SrRuVO6(01-11) surface [P3], from the bulk band edges | ML-r²SCAN | ionization potential: 6.5 eV
film of largely disordered Ta3Al on a-Al2O3, with 7 interfacial O atoms per nm² | ML-r²SCAN (remark: a learned potential made the glass; this method failed a lab check) | effective work function: 3.9 eV
Al0.375Ga0.625As0.4375P0.5625/Hg0.25Zn0.1875Mg0.5625S on GaAs(001) | ML-HSE06 + SOC (remark: this method failed a lab check) | electron barrier from the first layer into the second: -0.5 eV
a-Si–W–O–N (29 at.% Si, 7.2 at.% W, 31.9 at.% O and 31.9 at.% N) | ML-r2SCAN+rVV10 (remark: a learned potential made the glass) | Young's modulus: 142 GPa